Surrogate-model predictions for real and hypothetical materials (not calculations).

When a (102)-oriented Ti<sub>13</sub>Si<sub>4</sub>B<sub>22</sub> surface (Pmmm, No. 47) is calculated with ML-DFT (r2SCAN), the WF is 4.31 eV.
We ran ML-r2SCAN+U on HgMnSi4O10 (P4/ncc) and found that its electron effective mass m* is 0.61 m_e.
We ran ML-DFT (r2SCAN) on ScCo<sub>12</sub>B<sub>6</sub> (R-3m, No. 166) and found that its formation energy per atom is -0.22 eV/atom.
When Sr5Ca4MgTe10 (R-3m) (at 300 K) is calculated with ML-r2SCAN+rVV10, the lattice thermal conductivity without isotope scattering is 4.1 W/(m·K).
When the RhGa/6H-SiC(000-1) metal-semiconductor junction is calculated with ML-DFT (r2SCAN), the interfacial energy σ is 1.48 J m⁻².
We ran ML-r2SCAN with HSE06 band edges on H at an interstitial site (H<sub>i</sub>) in Mg<sub>2</sub>InPN<sub>4</sub> (Pmn2<sub>1</sub>, No. 31) (growth conditions most conducive to defect formation) (remark: further charges may be stable) and found that its formation energy ΔE<sub>f</sub> with the Fermi level at the center of the bandgap is 0.99 eV.
We ran ML-DFT (r2SCAN) on Bi<sub>3</sub>Pd deposited on amorphous HfO<sub>2</sub>, interfacial oxygen 2 nm⁻² (remark: a learned potential made the glass) and found that its unrelaxed interfacial separation energy per unit area is 1.29 J m⁻².
When non-crystalline P<sub>72</sub>Ni<sub>21</sub>H<sub>7</sub> (ρ = 2.175 g/cm³) is calculated with ML-r2SCAN+rVV10 (remark: a learned potential made the glass), the formation energy per atom is -0.07 eV/atom.
When a Zn-on-Rb antisite (Zn<sub>Rb</sub>) in AuZn<sub>2</sub>RbS<sub>4</sub> (I-42m, No. 121) (growth conditions most conducive to defect formation) is calculated with ML-r2SCAN with HSE06 band edges (remark: further charges may be stable), the formation energy ΔE<sub>f</sub> with the Fermi level at the center of the bandgap is 1.75 eV.
When an amorphous Si<sub>0.6</sub>P<sub>0.4</sub>O<sub>1.6</sub>N<sub>0.4</sub> gate dielectric on 4H-SiC is calculated with ML-r2SCAN with hybrid band edges (remark: a learned potential made the glass; this method failed a lab check), the ΔE<sub>c</sub> (Si<sub>0.6</sub>P<sub>0.4</sub>O<sub>1.6</sub>N<sub>0.4</sub> minus 4H-SiC) is 3.47 eV.
When non-crystalline P<sub>2</sub>O<sub>5</sub>-doped CaO (18.3 mol% P<sub>2</sub>O<sub>5</sub>) is calculated with ML-r2SCAN+rVV10 (remark: a learned potential made the glass), the elastic modulus is 66 GPa.
When cubic PbTe(111) covered by tetragonal CuAlSe<sub>2</sub>(110) is calculated with ML-r2SCAN+rVV10 with HSE06 band edges, the ΔE<sub>v</sub> (CuAlSe<sub>2</sub> relative to PbTe) is -0.76 eV.
When ordered Cd<sub>0.25</sub>Zn<sub>0.75</sub>Se (P-4m2, No. 115) is calculated with ML-r2SCAN+rVV10 (remark: without LO-TO splitting), the maximum zone-center phonon frequency (no LO-TO splitting) is 230 1/cm.
We ran ML-r2SCAN+rVV10 on non-crystalline Si<sub>37</sub>H<sub>22</sub>N<sub>22</sub>Zr<sub>19</sub> (ρ = 2.011 g/cm³) (remark: a learned potential made the glass) and found that its elastic modulus is 96 GPa.
When Ir<sub>4</sub>Au<sub>4</sub>In (P4/mcc, No. 124) is calculated with ML-DFT (r2SCAN), the free-carrier plasma frequency is 4.53 eV.
We ran ML-DFT (r2SCAN) on crystalline SiRu deposited on amorphous HfO<sub>2</sub>, interfacial oxygen 7 nm⁻² (remark: a learned potential made the glass) and found that its unrelaxed interfacial separation energy per unit area is 2.95 J m⁻².
When a (110)-oriented BaFe<sub>2</sub>Co surface (Cmcm, No. 63) is calculated with an ML model of the study of adsorption in HSE06 (starting from r2SCAN's structures), the C adsorption energy (HSE06) is 2.41 eV.
We ran ML-r2SCAN with HSE06's shift on non-crystalline Al<sub>2</sub>O<sub>3</sub>-SiO<sub>2</sub>-HfO<sub>2</sub>-TiO<sub>2</sub> (31.4 mol% HfO<sub>2</sub>, 25.8 mol% Al<sub>2</sub>O<sub>3</sub> and 6.3 mol% TiO<sub>2</sub>, balance SiO<sub>2</sub>) (remark: a learned potential made the glass; this method failed a lab check) and found that its estimated Tauc gap energy E<sub>T</sub> is 4.62 eV.
When cubic Co2AuTe4 (Fd-3m, cubic) is calculated with ML-DFT (r2SCAN), the estimated band-gap energy is 0.00 eV.
We ran ML-DFT (r2SCAN) on a (001)-oriented NaSr<sub>2</sub>ReN<sub>4</sub> surface (P2<sub>1</sub>/m, No. 11) (from the bulk band edges) and found that its E<sub>vac</sub> − E<sub>VBM</sub> is 3.11 eV.
We ran ML-hybrid DFT (HSE06) on a (010)-oriented AgAu<sub>2</sub>PS<sub>4</sub> surface (I222, No. 23) (from the bulk band edges) and found that its E<sub>vac</sub> − E<sub>VBM</sub> is 6.11 eV.
We ran ML-DFT (r2SCAN) on DyZn<sub>3</sub>AgPd<sub>17</sub> (P6<sub>3</sub>mc, No. 186) and found that its elastic shear modulus is 41.2 GPa.
We ran ML-HSE06, on the structure from r2SCAN on ScB<sub>3</sub>O<sub>6</sub> (C2/c, No. 15) and found that its ion-clamped dielectric constant is 2.99.
When non-crystalline TiO<sub>2</sub>-ZrO<sub>2</sub>-WO<sub>3</sub> (33 mol% ZrO<sub>2</sub> and 18 mol% WO<sub>3</sub>, balance TiO<sub>2</sub>) is calculated with ML-r2SCAN with HSE06's shift (remark: a learned potential made the glass; this method failed a lab check), the estimated Tauc gap energy E<sub>T</sub> is 4.06 eV.